Estimates for ideal, clean interfaces

crystal	method	work of separation [J/m²]
orthorhombic CaAg(010)/orthorhombic PtSi(100) interface	ML-predicted r²SCAN+rVV10	2.47
P-3m1 CaI2(0001) on P42/mnm FeGa3(111)	ML-predicted r²SCAN+rVV10	0.29